Task: estimate the ML-DFT-r2SCAN result for Y10As3Se3 [P-62m].
Answer: bulk over shear modulus 1.68

Task: estimate the ML-DFT-r2SCAN result for Hf2RuSn [P4/mmm].
Answer: bulk over shear modulus 2.64